Machine-learning estimates for possibly hypothetical materials

Formula & Functional & Specific interfacial energy [J m-2] \\
\hline
CoGa3 on CdTe(001) & ML-r2SCAN & 0.74 \\
Bi on AlGaSb2(001) & ML-r2SCAN & 0.50 \\
ScNi₂ in contact with aluminum phosphide (001) & ML-r2SCAN & 0.26 \\
Y2In on β-Ga2O3(100) & ML-r2SCAN & -5.82 \\
Sc₃CoC₄ in contact with gallium phosphide (001) & ML-r2SCAN & -0.28 \\
RhSn₂ in contact with InGaAs₂ (001) & ML-r2SCAN & 0.85 \\
vanadium disilicide in contact with β-Ga₂O₃ (100) & ML-r2SCAN & 0.93 \\
hafnium disilicide in contact with gallium arsenide (110) & ML-r2SCAN & 0.70 \\
rhodium silicide in contact with β-Ga₂O₃ (2̄01) & ML-r2SCAN & 0.63 \\
chromium monoboride in contact with zinc sulfide (001) & ML-r2SCAN & 2.31 \\
Sn₄As₃ in contact with germanium (110) & ML-r2SCAN & 0.51 \\
V₄As₃ in contact with gallium antimonide (001) & ML-r2SCAN & 1.11 \\